Approximate values from a learned model:

Calculations on Sr2NbVO6 (space group C2/m) (at a temperature of 300 K) with ML-r2SCAN+U yield a heat capacity at constant volume (Cv) of 2.67 MJ/(m³ K).